Calculated results with some random noise added

[approximate HSE06] corundum (alumina), carbon–magnesium complex (C_Al–Mg_Al) (remark: C_Al–Mg_Al(-5) has rearranged away from the named sites; the host may rearrange around C_Al–Mg_Al(-5); some electrons of C_Al–Mg_Al(-5) may be the host's own; C_Al–Mg_Al(-5) may not be converged; C_Al–Mg_Al(-6) can rearrange into a lower defect; C_Al–Mg_Al(-6) has rearranged away from the named sites; the host may rearrange around C_Al–Mg_Al(-6); some electrons of C_Al–Mg_Al(-6) may be the host's own; C_Al–Mg_Al(-6) may not be converged): transition level below conduction band (-5/-6) = 0.03 eV
[approximate HSE06] cubic yttrium oxide, calcium–hafnium complex (Ca_Y–Hf_Y) (remark: at or just beyond a band edge in HSE06): transition level below conduction band (-1/-2) = -0.4 eV
[approximate HSE06] zinc-blende Si0.5Ge0.5 (F-43m), phosphorus–vacancy complex (P_Ge–V_Si), chemically ordered alloy: transition level below conduction band (+1/0) = 1.42 eV
[approximate HSE06] 2H-molybdenum disulfide (P63/mmc), molybdenum–sulfur divacancy (V_Mo–V_S) (remark: a lower state of v_Mo–v_S(-1) may be missing): transition level below conduction band (0/-1) = 1.23 eV
[approximate HSE06] 4H-SiC (P63mc), N on C's site next to O on C's site: transition level below conduction band (+3/+2) = 1.6 eV
[approximate HSE06] wurtzite ZnO (P63mc), Li on Zn's site next to Mg on Zn's site: transition level below conduction band (0/-1) = 2.45 eV
[approximate HSE06] 2H-tungsten disulfide, vacancy–hydrogen complex (V_W–H_i): transition level below conduction band (0/-1) = 1.36 eV
[approximate HSE06] monoclinic zirconia, chlorine–strontium complex (Cl_O–Sr_Zr): transition level below conduction band (-1/-2) = -0.04 eV
[approximate HSE06] beta-silicon nitride (P63/m), silicon–silicon complex (Si_N–Si_N): transition level below conduction band (+2/0) = 4.27 eV
[approximate HSE06] alpha-quartz silica (P3221), aluminum–boron complex (Al_Si–B_Si) (remark: the host may rearrange around Al_Si–B_Si(+1); the host may rearrange around Al_Si–B_Si(0)): transition level below conduction band (+1/0) = 7.37 eV
[approximate HSE06] h-BN (P63/mmc), Al on B's site next to C on B's site (remark: some electrons of Al_B–C_B(-2) may be the host's own; the host may rearrange around Al_B–C_B(-2)): transition level below conduction band (-1/-2) = 0.5 eV
[approximate HSE06] wurtzite AlN (P63mc), Hf on Al's site next to Li on Al's site: transition level below conduction band (0/-1) = 4.61 eV
[approximate HSE06] InGaZnO4 (IGZO) (P2/m), tungsten–oxygen complex (W_In–O_i), chemically ordered alloy (remark: the host may rearrange around W_In–O_i(0)): transition level below conduction band (+1/0) = -0.04 eV
[approximate HSE06] m-hafnium oxide, barium–calcium complex (Ba_Hf–Ca_Hf) (remark: the host may rearrange around Ba_Hf–Ca_Hf(0); the host may rearrange around Ba_Hf–Ca_Hf(-2)): transition level below conduction band (0/-2) = 4.57 eV